Estimates, from a fitted model

Columns: ML-estimated melting point [K]; ML-estimated volume per atom [Å³]
Sb8S9: 860 25.3
Co2Ag: 1400 13.17
V3Fe2: 1700 12.43
Cs3ErBr6: 1100 41.7
Hf1.1Mo0.9P: 2500 15.83
K2PdBr2Cl4: 620 27.1
Y2Si2GeO9: 1800 11.85
GeW3: 2600 15.20
TcAg0.7Cu0.3O4: 760 13.52
Ni2Au (I4/mmm): 1400 12.96
K3EuF6 (Fm-3m): 1200 19.09
Cs2ErV2Cl7: 990 28.5
Cs4Ag4O: 640 37.0
K0.4Cs0.6Cl: 890 35.8
Ni2PbY2: 1400 20.5
Cd3GeSe5: 1200 26.4